Estimates, from a fitted model

Columns: ML-estimated rigidity [gigapascals]; ML-estimated atomic volume [Å³/atom]
P63/mmc Ti3Si0.69Ge0.31C2 | 137 12.06
TlAl5 | 21.0 19.08
Co0.99Ag0.01 | 77 11.14
Ba0.92Pd4Sb5Ge7 | 39.2 21.6
Nb3.9Ge0.1 | 36.7 17.99
Ti2Ga2O7 | 64 11.57
GeMo2N | 117 12.75
cubic MoTiSi (No. 229) | 114 14.85
hexagonal Os0.6Hf0.4 (No. 194) | 110 16.58
SmCd4AgHg3Te9 | 14.7 31.4
Ga2Sb7 | 25.1 28.7
MgCrF5 | 49.2 12.11
strontium fluoroberyllate | 28.8 12.63
Ca0.0222Zn0.7178Fe0.18Mg0.08Al2O4 | 103 9.57
NbRhIn2 | 63 18.09
cubic Na2Ge17Au (No. 227) | 26.6 22.3